Estimates for ideal, clean interfaces

hexagonal SrPd5(11-21)/tetragonal Sr2ZnN2(110) junction
functional: ML-estimated r2SCAN+rVV10
remark: this method failed a lab check: work of separation
ideal work of separation: 1.62 J m-2

F-43m InAs(110) on R-3m CuCrO2(01-12)
functional: ML-estimated r2SCAN+rVV10
ideal work of separation: 1.02 J m-2

C2/m CuAl(11-2) on Pmmn CuTe(001)
functional: ML-estimated r2SCAN+rVV10
ideal work of separation: 0.73 J m-2

Pb(111) on TiAl-ended Ti3AlN(111) (antiperovskite structure)
functional: ML-estimated r2SCAN+rVV10
remark: this method has passed no lab check, and failed one on pairs that react
ideal work of separation: 2.08 J m-2

Fm-3m Co2MnSi(110) on R-3m Ca2AsI(10-11)
functional: ML-estimated r2SCAN+rVV10
remark: this method failed a lab check: work of separation
ideal work of separation: 0.92 J m-2

orthorhombic Na2PtO2(011)/cubic Y2O3(110) junction
functional: ML-estimated r2SCAN+rVV10
ideal work of separation: 1.62 J m-2

hexagonal Ti2AlN(0001)/hexagonal TaSi2(0001) junction
functional: ML-estimated r2SCAN+rVV10
ideal work of separation: 4.85 J m-2

tetragonal Ag2ZnSnS4(001)/rhombohedral CaCN2(01-12) junction
functional: ML-estimated r2SCAN+rVV10
ideal work of separation: 0.54 J m-2